- YAuSn intermetallic (space group P6₃mc, no. 186), (0001)-oriented surface: ML-DFT-r2SCAN surface energy 1.23 J m⁻²
- hexagonal MoP(0001)/orthorhombic SrSnO₃(001) stack: ML-r²SCAN+rVV10 with HSE06 band edges (remark: this method failed a lab check) electron barrier height 0.02 eV
- Cs₃Sc₂V₃O₁₂ (cesium scandium vanadium oxide) (space group Ia3̄d, no. 230), neutral vacancy on the oxygen sublattice, O-rich conditions: ML-r²SCAN+U defect formation energy 5.37 eV
- amorphous Ca₇₉Y₂₁: ML-DFT-r2SCAN (remark: a learned potential made the glass) volumetric mass density 2.15 g/cm^3
- amorphous As27Ge15Te58: ML-DFT-r2SCAN (remark: a learned potential made the glass) static dielectric constant 22.6
- SrPd2Al9 (space group P6/mmm): ML-DFT-r2SCAN shear modulus μ 40.2 GPa
- GaAlAs₂ (gallium aluminum arsenide) (space group I4̄2d, no. 122), neutral vacancy on the arsenic sublattice, As-rich conditions: ML-DFT-r2SCAN defect formation energy 4.18 eV
- Sr₃La₄O₉ (strontium lanthanum oxide) (space group Cc, no. 9): ML-DFT-HSE06 predicted band gap 5.06 eV